Source of all values: a machine-learned model estimating the named method's output, not calculations or measurements. Some random noise has been added.

The ML-estimated r2SCAN result for the dopant segregation energy (best interface site relative to the semiconductor interior, negative if the interface is preferred) of As occupying one Si site at the junction of Au and Si(110) (remark: an idealized interface) is -0.75 eV.
Within ML-estimated r2SCAN, the work of adhesion (energy per area to part the interface into relaxed surfaces, leaving the impurity where the energy is lower) for the Sc(0001)/spinel-type MgAl2O4(001) interface with 6.1 atoms/nm² of F (remark: not checked against measurements) comes to 0.16 J/m².
Entry for the Zr adatom with one Ca atom in place of a host Mo atom as its nearest neighbour in monolayer MoS2: ML-estimated HSE06 complex binding energy (sum of the two neutral formation energies minus that of the neutral pair) = 2.0 eV.
Note that the ML-estimated r2SCAN interface segregation energy for substitutional Ge on the Si site at the interface that Si(001) forms with V3B2 (remark: an idealized interface) is 0.3 eV.
Applied to the Mo interstitial at the interface of Si(001) with an overlayer of Mg (remark: an idealized interface), ML-estimated r2SCAN gives the segregation energy per atom (most stable interface position minus a position inside the semiconductor) as about -1.65 eV.
In the ML-estimated r2SCAN description of an extra Nb atom between lattice sites at the Pt3In/Si(110) interface (remark: an idealized interface), the segregation energy (final minus initial energy as the dopant leaves the semiconductor interior for the best interface site) is -2.6 eV.
ML-estimated HSE06 full dissociation energy (cost of separating the cluster into a vacancy and individual dopants, all neutral) for the vacancy-centred CBi2V cluster in germanium: 3.4 eV.
The ML-estimated r2SCAN number for the energy of segregation (dopant at the optimal interface site minus dopant in the semiconductor) of the Cu_i defect at the Ge(001) face beneath a layer of Ag (remark: an idealized interface) is -1.7 eV.
We consider the nearest-neighbour configuration of substitutional B on the Si site and a single Na interstitial in SiGe, ordered as zinc blende (the real alloy is random) (remark: all defects neutral), for which the ML-estimated HSE06 binding energy is 1.17 eV.
Checked the ML-estimated HSE06 pair dissociation energy (energy needed to split the neutral pair into isolated neutral defects) for the first-neighbour pair formed by Ag substituting for Ge and N at an interstitial site in germanium and got 1.2 eV.
ML-estimated HSE06 | interstitial Ta as a nearest neighbour of the Pd_i defect in ZnSe (F-43m) | pair binding energy (neutral charge states, negative if unbound) | about 1.4 eV
The ML-estimated HSE06 functional places the total complex binding energy (summed formation energies of the neutral constituents minus that of the neutral cluster) for a single Al2CV defect in Ge (Fd-3m) at 1.03 eV.
For InP (F-43m) with a single B interstitial sitting right next to the Bi-on-P substitution, the binding energy (separated minus paired, all defects neutral) expected from ML-estimated HSE06 is 0.4 eV.
